Estimated by a model fitted to DFT

Q: What does ML-estimated r2SCAN+rVV10 give for Sr(001) on KCl(110) (rock salt structure) (remark: this method failed a lab check: a work of adhesion's change between two substrates)?
A: The interfacial work of separation is 0.4 J/m².